Properties predicted by machine learning (not first-principles results)

[ML-r2SCAN+rVV10] SrYbZnSb2 (space group No. 36): CIELAB lightness = 69
[ML-r2SCAN meta-GGA] V4Ru3Ir (space group No. 47): product of resistivity and mean free path = 7 ×10⁻¹⁶ Ω m²
[ML-r2SCAN+rVV10] CsKPtBr6 (space group No. 149): m* of holes parallel to the (001) plane = 10 m_0
[ML-r2SCAN meta-GGA] ZrLaRhGe2 (space group No. 12): spectral reflectance R(λ) at 633 nm = 48 %
[ML-r2SCAN meta-GGA] BaMg4Sn2 (space group No. 136): density of states at the Fermi level = 0.39 per eV per atom
[ML-r2SCAN meta-GGA] MgCrP (space group P-62m): CIELAB lightness = 71
[ML-HSE06 hybrid DFT] Ba2ThSe6 (space group P42/nmc): real part of the refractive index = 2.5
[ML-r2SCAN meta-GGA] ZnTe6O13 (space group No. 148): estimated minimum direct band gap = 3.5 eV